# Learned estimates of DFT results for possibly hypothetical materials

Within ML-r²SCAN+rVV10, ordered Cs0.5K1.5Zr3MnS8 (space group P21/m) (remark: without LO-TO splitting) is found to have an ω_max(Γ) of 375 cm-1.
Li2SrGeO2S2 (space group C2) was studied in ML-r2SCAN (remark: without LO-TO splitting), where its ω_max(Γ) equals 723 cm-1.